crystal	symmetry	system	theory	surface formation energy [J/m2]
ullmannite (NiSbS)	-	(210) surface	ML-r²SCAN	0.68
KLiGd2Si4N8	Pca21	(010) surface	ML-r²SCAN	1.38
Nb4GaCo2SiSn4	I-42d	(001) surface	ML-r²SCAN	1.62
Co3Zn5	Cmmm	(110) surface	ML-r²SCAN	1.56
Na6LiBa2	P-3m1	(0001) surface	ML-r2SCAN+rVV10	0.28
Y6C5	Cmmm	(010) surface	ML-r²SCAN	0.96
TiNb5N5	C2/m	(10-1) surface	ML-r²SCAN	1.71
NiAs2O6	C2/m	(110) surface	ML-r2SCAN+U+rVV10	1.25
SrCu2Zn2	C2/c	(010) surface	ML-GGA-PBEsol	1.00
Ca2PtInGaNi3	P-6m2	(21-30) surface	ML-r2SCAN+rVV10	1.38
VCuZnAl	P4mm	(111) surface	ML-r²SCAN	1.82
C13H12N2O	P-1	(01-1) surface	ML-r2SCAN+rVV10	0.12
Al4Fe26SiGe3	R-3m	(01-18) surface	ML-r²SCAN	2.10
Mo7WO12	Pbcn	(001) surface	ML-r²SCAN	1.60
MgInSiN3	Cc	(100) surface	ML-r²SCAN	1.81
K2V4O11	C2/m	(110) surface	ML-r2SCAN+U+rVV10	0.45